Co2ThS4 (Fd-3m) by ML-r2SCAN meta-GGA -> mean interband ε2 from 800 to 2500 nm 9.0
rhombohedral Y₄Nb₇Sb₄Pb (R32, No. 155) by ML-r²SCAN+rVV10 -> transverse sound speed 2.56 km/s
cubic intermetallic TiCu₄Al (F4̄3m, No. 216) by ML-r2SCAN meta-GGA -> longitudinal sound speed 5.76 km/s
TaCu2O2S (P21/m) by ML-r²SCAN+rVV10 -> absorption of a small sphere in water (400 to 700 nm) 8.81 μm²/μm³
K2YbMgSb2 (P4/nmm) by ML-r²SCAN+rVV10 -> estimated least direct gap with spin-orbit coupling 0.08 eV
Ba3Bi2 (I-42d) by ML-r²SCAN+rVV10 -> hole mass (along c) 0.63 m_e
CaIr2GeAs (P4/nmm) by ML-r2SCAN meta-GGA -> Poisson ratio 0.358
tetragonal intermetallic LaYCu₄Zn₄ (P4mm, No. 99) by ML-r2SCAN meta-GGA -> least unscreened plasma energy over polarisations 4.08 eV